Approximate values from a learned model for materials that may not exist.

| formula | space group | method | effective mass of electrons [m0] |
|---|---|---|---|
| Sr₂GeI₂ | C2/m | ML-r²SCAN+rVV10 | 0.49 |
| HgAl₂Se₄ | I4̄2m | ML-r2SCAN meta-GGA | 0.199 |
| Mn₃OF₅ | P1 | ML-r2SCAN meta-GGA | 4.0 |
| Ba3AlAs3 | Cmce | ML-r²SCAN+rVV10 | 0.63 |
| Ba₄ErIr₃O₁₂ | Cm | ML-r2SCAN meta-GGA | 6.5 |
| ZnAl₁₆Sn₇O₃₂ | Pm | ML-r2SCAN meta-GGA | 1.13 |
| CaIF | P-4 | ML-r²SCAN+rVV10 | 0.82 |
| Gd3Ta4O14 | P-1 | ML-r2SCAN meta-GGA | 5.0 |
| LiCaVO₄ | I4̄ | ML-r2SCAN meta-GGA | 5.3 |
| YBiF₆ | Ia3̄ | ML-r2SCAN meta-GGA | 1.45 |
| Na6CaMo6F38 | P4/mmm | ML-r²SCAN+U | 16.6 |
| Cs9Y7V8I2Br46 | Pna21 | ML-r²SCAN+U+rVV10 | 18.3 |
| PbTe23S12O84 | P1 | ML-r2SCAN meta-GGA | 5.0 |
| Pb₅Hf₄SiO₁₅ | P1 | ML-r2SCAN meta-GGA | 0.49 |
| Ca(H₂S)(SH)₂ | Pmc2₁ | ML-r²SCAN+rVV10 | 1.07 |
| Ba₂MnF₇ | C2/c | ML-r²SCAN+U | 22.4 |